Surrogate-model predictions

alpha-Al<sub>2</sub>O<sub>3</sub> in R-3c, zirconium–beryllium complex (ZrAl–BeAl)
functional: surrogate DFT-HSE06
remark: shallow levels aren't counted
transition level below conduction band (-1/-2): 0.33 eV

Hf1 O4 Zr1 in Pc, iron–vacancy complex (Fe<sub>i</sub>–V<sub>O</sub>), atomically ordered alloy
functional: ML-DFT-HSE06
remark: shallow levels aren't counted
transition level below conduction band (+1/0): 1.61 eV

O4 Si1 Zr1 in I4<sub>1</sub>/amd, fluorine–beryllium complex (F<sub>i</sub>–Be<sub>Si</sub>)
functional: ML-estimated DFT-HSE06
remark: shallow levels aren't counted
transition level below conduction band (+1/0): 5.69 eV

zincblende GaP, vacancy–fluorine complex (VP–FP)
functional: ML-estimated DFT-HSE06
remark: shallow levels aren't counted
transition level below conduction band (+3/+2): 1.85 eV

alpha-SnO in P4/nmm, Cl on O's site next to interstitial Cr
functional: estimated DFT-HSE06
remark: shallow levels aren't counted
transition level below conduction band (+3/+2): 0.39 eV

monoclinic ZrO<sub>2</sub>, chlorine–lutetium complex (Cl<sub>i</sub>–Lu<sub>Zr</sub>)
functional: ML-predicted DFT-HSE06
remark: shallow levels aren't counted
transition level below conduction band (+1/0): 4.46 eV